## TaCoNiB₂(001) slab [I-4m2]
ML-DFT (r2SCAN) results
E_vac − E_F: 4.4 eV

## amorphous Ge₂₀As₂₅Sb₇Se₅S₄₃ (at.%)
an ML model of a learned potential results
volumetric mass density: 3.6 g/cm^3

## (H₃O)CdI₂Cl [P-3m1], substitutional rhodium on the oxygen site (Rh_O)
ML-DD-RSH-CAM results
remark: further charges may be stable
charge-state transition level (-1/0) referenced to the VBM: 2.9 eV

## AgCuFe₂Se₄ [Cm]
ML-hybrid DFT (HSE06) results
optical dielectric constant: 9